Estimated by a model fitted to DFT

| Formula | Functional | Remark | Work of separation W_sep [J/m^2] |
|---|---|---|---|
| P6/mmm YCu5(10-10) on Fm-3m Ag(111) | estimated r2SCAN+rVV10 | - | 2.39 |
| Cu3Au(111) on ZrC(110) (rock salt structure) | estimated r2SCAN+rVV10 | this method has passed no lab check, and failed one on pairs that react | 3.52 |
| cubic PrMg2(110)/cubic BN(110) | estimated r2SCAN+rVV10 | this method failed a lab check: work of separation | 1.63 |
| cubic TmTl(111)/cubic TmIn3(110) | estimated r2SCAN+rVV10 | - | 2 |
| tetragonal WB(001)/hexagonal CdS(11-20) | estimated r2SCAN+rVV10 | this method failed a lab check: work of separation | 1.07 |
| Fm-3m Ca(100) on Fm-3m Rh(100) | estimated r2SCAN+rVV10 | - | 3.19 |
| cubic AlAs(110)/orthorhombic BaCl2(100) | estimated r2SCAN+rVV10 | - | 0.63 |
| Im-3m Na(111) on Pnma ZrPtGe(101) | estimated r2SCAN+rVV10 | - | 1.42 |
| cubic HfN(100)/cubic RbBr(100) | estimated r2SCAN+rVV10 | this method failed a lab check: work of separation | 0.4 |
| cubic Au(100)/tetragonal BaAu2O4(100) | estimated r2SCAN+rVV10 | this method failed a lab check: work of separation | 1.73 |
| cubic V3Sb(110)/monoclinic ZrS3(001) | estimated r2SCAN+rVV10 | this method failed a lab check: work of separation | 4.31 |
| Fd-3m LiGa(111) on Pmmn TaNi3(001) | estimated r2SCAN+rVV10 | - | 2.28 |
| Pm-3m NdZn(111) on Fd-3m C(111) | estimated r2SCAN+rVV10 | this method failed a lab check: work of separation | 3.81 |
| cubic LuS(100)/tetragonal AgLaOS(001) | estimated r2SCAN+rVV10 | this method failed a lab check: work of separation | 1.45 |
| cubic Cu3VS4(110)/cubic ZnS(110) | estimated r2SCAN+rVV10 | - | 0.86 |
| tetragonal AgAlTe2(101)/cubic GaP(110) | estimated r2SCAN+rVV10 | - | 0.53 |
| orthorhombic TiB(001)/cubic TbTe(100) | estimated r2SCAN+rVV10 | - | 2.01 |
| Pm-3m ThRh3(110) on Im-3 IrAs3(110) | estimated r2SCAN+rVV10 | this method failed a lab check: work of separation | 3.8 |
| cubic NdHg(100)/rhombohedral LaCuO3(10-14) | estimated r2SCAN+rVV10 | - | 5.4 |
| Al(111) on TaN(10−10) (tungsten carbide structure) | estimated r2SCAN+rVV10 | this method has passed no lab check, and failed one on pairs that react | 1.79 |
| cubic VRh3(111)/monoclinic Te2O5(100) | estimated r2SCAN+rVV10 | this method failed a lab check: work of separation | 2.94 |
| cubic NbRh3(110)/orthorhombic AlInN2(100) [wurtzite (11-20)] | estimated r2SCAN+rVV10 | this method failed a lab check: work of separation | 3.22 |
| Cmcm TaB(010) on Fm-3m Tl2PtCl6(100) | estimated r2SCAN+rVV10 | this method failed a lab check: work of separation | 1.54 |
| orthorhombic Ga(100)/hexagonal ZnS(0001)A | estimated r2SCAN+rVV10 | this method failed a lab check: work of separation | 0.93 |
| Fm-3m KI(100) on P4/nmm Ba2OTe(001) | estimated r2SCAN+rVV10 | - | 0.39 |
| cubic Co2MnGa(100)/cubic Ti3AlN(100) | estimated r2SCAN+rVV10 | - | 5.27 |
| tetragonal FeNi(101)/cubic Rb2Te(110) | estimated r2SCAN+rVV10 | this method failed a lab check: work of separation | 0.8 |
| tetragonal MnAl(001)/cubic NbN(100) | estimated r2SCAN+rVV10 | - | 2.89 |
| hexagonal Hf(10-11)/hexagonal PtSb(10-10) | estimated r2SCAN+rVV10 | - | 3.23 |
| cubic YP(100)/tetragonal NbAs(001) | estimated r2SCAN+rVV10 | - | 2.7 |
| cubic Al(110)/cubic ZrRh3(110) | estimated r2SCAN+rVV10 | - | 5.99 |
| cubic V3Sb(100)/cubic Bi12GeO20(100) | estimated r2SCAN+rVV10 | this method failed a lab check: work of separation | 2.65 |